Machine-learning estimates, not calculations

Calculations on substitutional lithium on the gallium sublattice next to an O_i interstitial in beta-Ga2O3 with ML-predicted HSE06 yield a charge-neutral pair binding energy of 2.1 eV.

Calculations on a complex of an Al_Zr substitution and Ga at a Zr site in zircon (ZrSiO4) with ML-HSE06 (remark: shallow levels aren't counted) yield a thermodynamic +1/0 level above the valence band of 0.33 eV.

Calculations on Bi(i) carrying total charge +1 in SiO2 in P3221 (α-quartz) with ML-HSE06 yield a migration barrier of 0.45 eV.

With estimated HSE06, we obtain for Ba at a C site paired with an extra, interstitial Cl atom in 4H-SiC (remark: shallow levels aren't counted) a (+3/+2) level measured from the valence band maximum of 0.45 eV.

Calculations on one Fe atom in an interstitial position as a nearest neighbour of O at an interstitial site in zinc-blende AlAs with ML-estimated HSE06 yield a binding energy (Fermi level at the valence band's top) of 0.41 eV.

With ML-estimated HSE06, we obtain for the nearest-neighbour configuration of the Be interstitial and interstitial Cr in monoclinic HfO2 a binding energy (attraction positive) for Be_i(0) + Cr_i(0) → Be_i–Cr_i(0) of 0.74 eV.

With ML-estimated HSE06, we obtain for a Nb atom occupying a B site next to an extra, interstitial N atom in zinc-blende BAs a stabilization energy of the pair in Nb_B(+1) + N_i(-1) → Nb_B–N_i(0) of 1.22 eV.

With ML-predicted r2SCAN, we obtain for migration of interstitial Cr in LaAlO3 in R-3c (rhombohedral, charge 0) a migration barrier of 1.26 eV.

With surrogate HSE06, we obtain for the first-neighbour pair formed by one C atom in an interstitial position and a single Cl atom replacing S in bulk 2H-MoS2 a neutral binding energy of 0.78 eV.

Calculations on C on Be's site next to interstitial Cl in wurtzite BeO with surrogate HSE06 (remark: shallow levels aren't counted) yield a transition level above valence band (+2/+1) of 3.13 eV.

With ML-estimated HSE06, we obtain for the nearest-neighbour pair of one H atom in an interstitial position and Ta substituting for Hf in HfSiO4 in I41/amd a binding energy (positive if they attract) (between neutral defects) of 2.71 eV.

With surrogate HSE06, we obtain for the 1NN complex of Sc at a site normally held by Al with Sn occupying one Al site in α-Al2O3 a complex binding energy, Sc_Al(0) + Sn_Al(-1) → Sc_Al–Sn_Al(-1) of 0.4 eV.